Estimates, from a fitted model

Columns: ML-estimated average volume per atom [Å³]; ML-estimated bulk modulus [gigapascals]; ML-estimated Youngs modulus [gigapascals]; ML-estimated shear modulus [gigapascals]
RbWP₂O₇: 14.54, 47.6, 75, 29.6
Dy2Hf3Sn3Se5: 22.6, 88, 110, 42.9
CoC₁₉Mo₂N₄ClSe₄: 18.32, 18.2, 26.0, 10.5
Si2Sn: 24.1, 74, 110, 45.8
KSi₃I₇: 39.6, 10.8, 14.9, 5.8
HfAg2Sb2: 22.6, 76, 73, 26.7
C₇H₃Br₂F₂ClN₃: 14.50, 9.4, 11.9, 4.72
CaTeSiS5: 23.9, 30.6, 39.9, 16.0
InCrS₂: 19.42, 58, 70, 28.1
RbRu₄SO₃F₉: 13.77, 48.3, 61, 23.6
Rb₂BaMo₂O₈: 18.22, 35.3, 42.7, 16.7
Sr4GaHgN3O2: 17.62, 79, 104, 40.8
Rb₂B₉HgO₉: 14.47, 39.7, 60, 24.0
CoC₃OS₂Cl₇ [Pc, monoclinic]: 23.1, 11.2, 14.3, 5.6
BeF₃: 11.27, 19.1, 48.0, 21.7
Cd₀.₈Sn₀.₂Au: 19.15, 92, 57, 19.6